Surrogate-model predictions

estimated HSE06 predicts that interstitially diffusing In carrying total charge +1 in polar orthorhombic HfO2 has a diffusion barrier of 1.66 eV.

ML-predicted HSE06 gives a K interstitial beside Y on the Al site in α-Al2O3 a binding energy for all-neutral constituents of 0.48 eV.

ML-predicted HSE06 gives Au on Si's site next to interstitial Ni in silicon (remark: shallow levels aren't counted) a ε(+1/0) referenced to the valence band edge of 0.2 eV.

surrogate HSE06 gives calcium on the zinc site next to strontium at a gallium site in crystalline InGaZnO4, with Ga and Zn ordered in rows a complex binding energy with E_F at the conduction band's bottom of -0.03 eV.

ML-HSE06 gives one Cu atom in an interstitial position as a nearest neighbour of Be on the Si sublattice in 4H-SiC a binding energy (positive if they attract) (between neutral defects) of 4.07 eV.

surrogate HSE06 gives Cl substituting for Ge directly beside a single K interstitial in diamond-cubic Ge (space group Fd-3m) a binding energy for Cl_Ge(0) + K_i(+1) → Cl_Ge–K_i(+1) of 0.79 eV.

ML-predicted HSE06 predicts that the 0 state of the Ge interstitial in bixbyite In2O3 has a long-range migration barrier of 1.08 eV.

ML-predicted HSE06 predicts that Re substituting for B directly beside C occupying one N site in hexagonal BN (remark: shallow levels aren't counted) has a 0/-1 thermodynamic level (from VBM) of 4.59 eV.

estimated HSE06 predicts that a complex of an extra Be atom between lattice sites and an interstitial C atom at nearest-neighbour separation in wurtzite AlN (space group P63mc) has a binding energy (positive if they attract) (Be_i(+2) + C_i(0) → Be_i–C_i(+2)) of 1.22 eV.

ML-estimated HSE06 predicts that a nearest-neighbor pair of interstitial O and C at an O site in α-quartz SiO2 has a charge-conserving binding energy for C_O(0) + O_i(-1) → C_O–O_i(-1) of 3.53 eV.

ML-estimated HSE06 gives the first-neighbour pair formed by F substituting for O and an extra Ni atom between lattice sites in tetragonal SrTiO3 an energy gain upon F_O(+1) + Ni_i(+2) → F_O–Ni_i(+3) of -0.15 eV.

ML-estimated r2SCAN predicts that interstitially diffusing Cr [0] in GeO2 (space group P3121) (α-quartz) has a long-range migration barrier of 0.66 eV.

ML-HSE06 predicts that a vacancy of O next to a vacancy of Zr in monoclinic ZrO2 (space group P21/c) (remark: shallow levels aren't counted) has a +2/+1 level, VBM-referenced of 1.17 eV.

estimated HSE06 gives F in place of one N atom paired with a Ni_i interstitial in wurtzite GaN (space group P63mc) (remark: shallow levels aren't counted) a +2/0 level relative to the VBM of 2.47 eV.

ML-HSE06 predicts that a vacant As site with a single Li interstitial as its nearest neighbour in zinc-blende GaAs (space group F-43m) (remark: shallow levels aren't counted) has a +2/0 level, VBM-referenced of 0.52 eV.

ML-predicted HSE06 predicts that titanium on the zirconium site paired with interstitial hydrogen in HfZrO4 (space group Pc) (an ordered alloy) has a pair binding energy at total charge -3 of 0 eV.

ML-HSE06 predicts that the nearest-neighbour configuration of the F_S substitutional defect and a single Ga atom replacing Mo in 2H-MoS2 (space group P63/mmc) (remark: shallow levels aren't counted) has a ε(0/-1) above the valence band maximum of 0.23 eV.

surrogate HSE06 gives the oxygen vacancy next to a gallium atom at an interstitial site in β-Ga2O3 a binding energy, neutral complex from neutral partners of 1.12 eV.